Estimated by a model fitted to DFT

ML-estimated HSE06 predicts that Ni on the Si sublattice directly beside the In_Si substitutional defect in zinc-blende SiGe (space group F-43m) (an ordered alloy) has a binding energy at E_F = mid-gap of -0.02 eV. surrogate HSE06 gives a single C atom replacing O adjacent to the Fe interstitial in low quartz (SiO2) a binding energy for C_O(+1) + Fe_i(+1) → C_O–Fe_i(+2) of 1.64 eV. surrogate HSE06 predicts that a complex of one C atom in place of a host O atom and the Fe_Ga substitutional defect at nearest-neighbour separation in β-Ga2O3 has a defect-pair binding energy for C_O(+4) + Fe_Ga(+1) → C_O–Fe_Ga(+5) of 0.16 eV. estimated HSE06 predicts that N replacing a C atom beside Al substituting for Si in 4H-SiC (space group P63mc) has an energy lowering upon pairing, Al_Si(-1) + N_C(+1) → Al_Si–N_C(0) of 0.96 eV. surrogate HSE06 predicts that Ge substituting for Ga next to a vacancy on the Ga site in crystalline InGaZnO4, with Ga and Zn ordered in rows has an energy released by the reaction Ge_Ga(+1) + v_Ga(-2) → Ge_Ga–v_Ga(-1) of 1.04 eV. estimated HSE06 gives a vacant O site in the first coordination shell of Ba substituting for Ge in quartz-type GeO2 a binding energy for E_F pinned at the host's own trapped hole's level of 1.03 eV. ML-HSE06 gives Na at a site normally held by La and the Ti_La substitutional defect on neighbouring sites in hexagonal La2O3 a pair binding energy for a Fermi level at the conduction band's bottom of 0.01 eV. estimated HSE06 gives the C_O-Na_Mg pair in rock-salt MgO a binding energy (positive if they attract) (C_O(+2) + Na_Mg(-1) → C_O–Na_Mg(+1)) of 1.37 eV. ML-predicted HSE06 gives Ta at a site normally held by Ga immediately neighbouring F at a site normally held by N in wurtzite GaN (space group P63mc) a E_B (neutral) of 0.97 eV. estimated HSE06 gives Mg at a site normally held by Ga next to a single Mg atom replacing Ga in zinc-blende GaAs (space group F-43m) a binding energy (positive if they attract) (Fermi level at the valence band's top) of -0.05 eV. estimated HSE06 gives an empty N lattice site as a nearest neighbour of Li at a site normally held by B in cubic BN a binding energy (positive if they attract) (Fermi level at the valence band's top) of 3.28 eV. ML-estimated HSE06 predicts that a nearest-neighbor pair of Te in place of one O atom and Al at a Hf site in monoclinic HfO2 has a binding energy (positive if they attract) (Al_Hf(+1) + Te_O(+6) → Al_Hf–Te_O(+7)) of 3.87 eV. ML-HSE06 predicts that C on As's site next to Cl on As's site in In0.5Ga0.5As, with In and Ga in alternate (001) planes (the real alloy is mostly random) has a binding energy (positive if they attract) (Fermi level at mid-gap) of 0.6 eV. ML-HSE06 gives Ni on Zn's site next to Sn on Zn's site in wurtzite ZnO (space group P63mc) a binding energy (positive if they attract) (Ni_Zn(0) + Sn_Zn(+1) → Ni_Zn–Sn_Zn(+1)) of 0.08 eV. ML-predicted HSE06 predicts that a complex of the oxygen interstitial and the vanadium interstitial in cubic diamond (carbon) has a binding energy (positive if bound) for (O_i-vanadium_i)^{2+} from O_i^{0} + vanadium_i^{2+} of 1.77 eV. ML-predicted HSE06 gives Ba on Si's site next to P on Si's site in silicon a pair binding energy at total charge +1 of 1.14 eV. ML-predicted HSE06 predicts that interstitial Cl immediately neighbouring the Ni-on-Ge substitution in germanium has a binding energy (positive if they attract) (Ni_Ge(0) + Cl_i(+1) → Ni_Ge–Cl_i(+1)) of 0.89 eV. estimated HSE06 predicts that the N_i defect and the In vacancy side by side in zinc-blende InP has a binding energy (positive if they attract) (v_In(-1) + N_i(0) → v_In–N_i(-1)) of 1.91 eV. ML-estimated HSE06 predicts that a V_Zr vacancy beside Be substituting for Zr in monoclinic ZrO2 has a binding energy (positive if they attract) (Be_Zr(-2) + v_Zr(0) → Be_Zr–v_Zr(-2)) of 1.01 eV. ML-predicted HSE06 predicts that As on Si's site next to Y on Si's site in beta-Si3N4 has a binding energy evaluated at mid-gap of 0.81 eV. ML-predicted HSE06 gives a nearest-neighbor pair of a nitrogen atom at an interstitial site and silver replacing a zinc atom in zinc-blende ZnTe a charge-neutral pair binding energy of 0.51 eV. estimated HSE06 gives Hf replacing an In atom beside Ca in place of one In atom in bixbyite In2O3 a binding energy, neutral complex from neutral partners of 2.53 eV. ML-HSE06 gives interstitial H immediately neighbouring the Ti_Al substitutional defect in rhombohedral LaAlO3 (space group R-3c) a complex binding energy, Ti_Al(+1) + H_i(-1) → Ti_Al–H_i(0) of 0.91 eV. ML-predicted HSE06 gives the B_Ca-F_i complex in CaF2 (space group Fm-3m) a binding energy with pair and constituents neutral of 6.97 eV.